{"formula": "Zr8MnAl3Ag8", "sg": "#63", "case": "(130)-oriented surface", "xc": "ML-RPBE", "energy of adsorption of CO (GGA-RPBE) [eV]": -2.20}
{"formula": "Sc2Hf5TiAs8", "sg": "#123", "case": "(001)-oriented surface", "xc": "ML-RPBE", "energy of adsorption of CO (GGA-RPBE) [eV]": -0.57}
{"formula": "Gd3Fe2Au7", "sg": "#166", "case": "(0001)-oriented surface", "xc": "ML-RPBE", "adsorption energy of atomic hydrogen at the GGA-RPBE level [eV]": -0.18}
{"formula": "Y4GaTe3", "sg": "Cmcm", "case": "(010) surface", "xc": "ML-RPBE", "energy of adsorption of OH (GGA-RPBE) [eV]": -1.27}
{"formula": "In5Re2Al", "sg": "#43", "case": "(131)-oriented surface", "xc": "ML-r2SCAN", "meta-GGA (r2SCAN) adsorption energy for *O [eV]": -0.92}
{"formula": "PbSiSe3", "sg": "#12", "case": "(001)-oriented surface", "xc": "ML-RPBE", "adsorption energy of atomic hydrogen at the GGA-RPBE level [eV]": 1.41}
{"formula": "MnAlAu6", "sg": "#123", "case": "(201)-oriented surface", "xc": "ML-RPBE", "energy of adsorption of CO (GGA-RPBE) [eV]": -0.36}
{"formula": "Ru2Pt3", "sg": "#139", "case": "(105)-oriented surface", "xc": "ML-RPBE", "adsorption energy of atomic sulfur at the GGA-RPBE level [eV]": -1.95}
{"formula": "Mo19Ge5B16", "sg": "#25", "case": "(001)-oriented surface", "xc": "ML-r2SCAN", "ΔE_OH* (r2SCAN) [eV]": -0.17}
{"formula": "RuIrIn6", "sg": "Cmmm", "case": "(001) surface", "xc": "ML-RPBE", "adsorption energy of atomic hydrogen at the GGA-RPBE level [eV]": -0.32}
{"formula": "Pd2CoSi", "sg": "#62", "case": "(013)-oriented surface", "xc": "ML-RPBE", "adsorption energy of atomic hydrogen at the GGA-RPBE level [eV]": -0.38}
{"formula": "TiNb3S6", "sg": "#6", "case": "(100)-oriented surface", "xc": "ML-r2SCAN", "meta-GGA (r2SCAN) adsorption energy for *H [eV]": -0.39}
{"formula": "Ag2CdSnAs2La2", "sg": "P21", "case": "(10-1) surface", "xc": "ML-RPBE", "energy of adsorption of OH (GGA-RPBE) [eV]": -0.78}
{"formula": "gallium orthovanadate (GaVO4)", "sg": "#63", "case": "(011)-oriented surface", "xc": "ML-RPBE", "adsorption energy of atomic hydrogen at the GGA-RPBE level [eV]": -0.04}
{"formula": "CuIn3As2S2", "sg": "#115", "case": "(114)-oriented surface", "xc": "an ML model of the study of adsorption in HSE06 (starting from r2SCAN's structures)", "S adsorption energy (HSE06) [eV]": 0.33}
{"formula": "Fe15B12P8Ir5", "sg": "#42", "case": "(113)-oriented surface", "xc": "ML-RPBE", "adsorption energy of atomic chlorine at the GGA-RPBE level [eV]": -1.01}
{"formula": "MnCu14Ge", "sg": "#38", "case": "(001)-oriented surface", "xc": "an ML model of the study of adsorption in HSE06 (starting from r2SCAN's structures)", "H adsorption energy (HSE06) [eV]": -0.22}
{"formula": "K8Na3Tl13", "sg": "R-3m", "case": "(0001) surface", "xc": "ML-BEEF-vdW, on RPBE's structures", "ΔE_ads of H* (DFT, BEEF-vdW) [eV]": 0.15}
{"formula": "CaPdCu4", "sg": "F-43m", "case": "(210) surface", "xc": "ML-r2SCAN", "ΔE_CO* (r2SCAN) [eV]": -1.65}
{"formula": "Ag2HfTe3", "sg": "#12", "case": "(010)-oriented surface", "xc": "an ML model of the study of adsorption in HSE06 (starting from r2SCAN's structures)", "adsorption energy E_ads of CO calculated with the HSE06 hybrid functional [eV]": -0.50}
{"formula": "SrBi4Te7", "sg": "#164", "case": "(10-10)-oriented surface", "xc": "ML-BEEF-vdW, on RPBE's structures", "ΔE_ads of H* (DFT, BEEF-vdW) [eV]": 0.44}
{"formula": "Yb2Nb3W9C24", "sg": "#65", "case": "(201)-oriented surface", "xc": "ML-RPBE", "energy of adsorption of CO (GGA-RPBE) [eV]": -1.46}
{"formula": "Nb2CoB2", "sg": "#127", "case": "(201)-oriented surface", "xc": "ML-r2SCAN", "ΔE_HCOO* (r2SCAN) [eV]": -2.89}
{"formula": "LaCo7Pt56", "sg": "#225", "case": "(111)-oriented surface", "xc": "ML-RPBE", "energy of adsorption of OH (GGA-RPBE) [eV]": 0.10}
{"formula": "Pu2NiIr3", "sg": "#166", "case": "(11-23)-oriented surface", "xc": "ML-RPBE", "adsorption energy of atomic nitrogen at the GGA-RPBE level [eV]": -0.79}
{"formula": "Ca3Ni4Ga4", "sg": "#217", "case": "(211)-oriented surface", "xc": "ML-RPBE", "adsorption energy of atomic hydrogen at the GGA-RPBE level [eV]": -0.71}
{"formula": "CaSc2AlO", "sg": "P4/mmm", "case": "(101) surface", "xc": "ML-RPBE", "adsorption energy of atomic oxygen at the GGA-RPBE level [eV]": -3.22}
{"formula": "Mg2Sc3N4", "sg": "R-3m", "case": "(10-14) surface", "xc": "ML-RPBE", "adsorption energy of atomic hydrogen at the GGA-RPBE level [eV]": -0.78}
{"formula": "Zr2MnAl3", "sg": "R-3m", "case": "(21-31) surface", "xc": "an ML model of the study of adsorption in HSE06 (starting from r2SCAN's structures)", "adsorption energy E_ads of HCOO calculated with the HSE06 hybrid functional [eV]": -3.15}
{"formula": "V9W2N8O5", "sg": "#174", "case": "(20-21)-oriented surface", "xc": "ML-RPBE", "adsorption energy of atomic hydrogen at the GGA-RPBE level [eV]": -0.80}
{"formula": "Gd2Sc3Fe2BiO12", "sg": "#146", "case": "(01-12)-oriented surface", "xc": "an ML model of the study of adsorption in HSE06+D4 (starting from r2SCAN's structures)", "HSE06-D4 adsorption energy of H2O [eV]": -1.07}
{"formula": "Mn6ZnAs", "sg": "#187", "case": "(0001)-oriented surface", "xc": "an ML model of the study of adsorption in HSE06+D4 (starting from r2SCAN's structures)", "HSE06+D4 adsorption energy of sulfur [eV]": -2.44}